# A fitted model's guesses for possibly hypothetical materials (not calculations)

When the Tl(0001)/Ga2O3(0001) (corundum structure) interface is calculated with ML-r²SCAN+rVV10 with HSE06 band edges, the Schottky barrier Φn is 1.37 eV.

When the Ir(001)/Ta3N5(110) (pseudobrookite structure) interface is calculated with ML-r²SCAN+rVV10 with HSE06 band edges, the Schottky barrier Φn is 0.77 eV.

When Sn(100) on CaF2(110) (fluorite structure) is calculated with ML-r²SCAN+rVV10 with HSE06 band edges, the Schottky barrier Φn is 4.35 eV.

We ran ML-r²SCAN+rVV10 with HSE06 band edges on Ta(110) on LaAlO3(11−20) (rhombohedral perovskite structure) and found that its Schottky barrier Φn is 1.14 eV.